- chromium germanide (CrGe₃) [P4₂/mnm, no. 136]: ML-r²SCAN formation enthalpy 0.17 eV per atom